# Surrogate-model predictions for known or invented materials

ML-r²SCAN run on Fe4PdCu (space group P4/mmm), (102) face finished: surface energy γ = 2.09 J m⁻²
ML-r²SCAN run on ordered LiSn0.5Si0.5S2 (space group I-42m), (001) face finished: surface energy γ = 0.30 J m⁻²
ML-GGA-PBEsol run on ordered Hf0.5Ti0.5Sb2Zn (space group P4/mmm), (113) face finished: surface energy γ = 0.64 J m⁻²
ML-r²SCAN run on Ta3W4B2 (space group Cmmm), (130) face finished: surface energy γ = 3.64 J m⁻²